Surrogate-model predictions for known or invented materials.

Within ML-DFT (r2SCAN), CaFeRhC₂ (I-4m2, #119) is found to have a largest phonon band gap of 130 1/cm.